Estimated by a model fitted to DFT

{"compound": "cubic LiBr(100)/hexagonal MgTe(11-20)", "method": "ML-r2SCAN+rVV10", "ideal work of separation [J/m^2]": 0.22}
{"compound": "cubic LaPt2(100)/orthorhombic Cr3C2(001)", "method": "ML-r2SCAN+rVV10", "ideal work of separation [J/m^2]": 3.27}
{"compound": "tetragonal CuAl2(211)/hexagonal Cd(10-11)", "method": "ML-r2SCAN+rVV10", "ideal work of separation [J/m^2]": 1.7}
{"compound": "Hf(0001)/VSi2(11−21)", "method": "ML-r2SCAN+rVV10", "remark": "this method has passed no lab check, and failed one on pairs that react", "ideal work of separation [J/m^2]": 4.15}
{"compound": "Fm-3m HoS(100) on P63/mmc La(0001)", "method": "ML-r2SCAN+rVV10", "ideal work of separation [J/m^2]": 1.42}
{"compound": "orthorhombic Hf3AlN(001)/fcc Al(111)", "method": "ML-r2SCAN+rVV10", "ideal work of separation [J/m^2]": 2.65}
{"compound": "cubic FeRh(100)/β-Ba2TiO4(010)", "method": "ML-r2SCAN+rVV10", "remark": "this method failed a lab check: work of separation", "ideal work of separation [J/m^2]": 0.79}
{"compound": "D03 Fe3Si(100)/cubic Li2Te(111)", "method": "ML-r2SCAN+rVV10", "remark": "this method failed a lab check: work of separation", "ideal work of separation [J/m^2]": 0.92}